Approximate values from a learned model for materials that may not exist (not simulated directly).

[ML-r2SCAN] orthorhombic Zr20Co4Sb7P in Cmme, orthorhombic: elastic constant (C12) = 85 GPa
[ML-r2SCAN] Sr6Nb24CoGe2N27 in Immm (remark: probably metallic, and in good metals electrons carry most of the heat): minimum lattice thermal conductivity = 1.53 W/(m K)
[ML-r2SCAN] tetragonal MgTaVO6 in P4_2nm, tetragonal: predicted gap slope with log volume = -2.08 eV
[ML-r2SCAN+rVV10 shifted to the HSE06 gap] orthorhombic Rb4CdAs2 in Fmmm, orthorhombic: birefringence at long wavelengths = 0.49
[ML-r2SCAN] Mg5Ag6Al in Immm: interband ε2 (5 eV) = 2.13
[ML-r2SCAN] AcNiGe in P4/nmm: unscreened plasma energy of free electrons = 3.49 eV
[ML-r2SCAN] Ni3BAs in C2/m: least unscreened plasma energy over polarisations = 2.99 eV
[ML-r2SCAN] Tb5Mo4In in P4/mmm: states at Fermi level = 0.87 per eV per atom
[ML-r2SCAN] CrTi4N5 in C2/m, neutral N vacancy: change of the net moment by a vacancy = 0.026 μB
[ML-r2SCAN] LaIr in P-3m1: absorption of a small sphere in water (400 to 700 nm) = 11.0 μm²/μm³
[ML-r2SCAN] Rh5Cu7 in I4mm: largest atomic moment = 0.54 μB
[ML-r2SCAN+rVV10] orthorhombic CaGeSe2 in Pmc2_1, orthorhombic, at 300 K: median speed (heat carriers) = 1.93 km/s